ML-r²SCAN gives Mg6VZn2FeTe10 (P21/c) (temperature: 300) a κ_L (avg., isotopically pure, 300 K, r2SCAN-BTE) of 4.7 W/m-K.